Output of a DFT surrogate for materials that may not exist:

Q: What does ML-r²SCAN+rVV10 give for the KTaAg4Po5(110) surface (Cc, No. 9)?
A: The E_vac − E_VBM is 4.43 eV.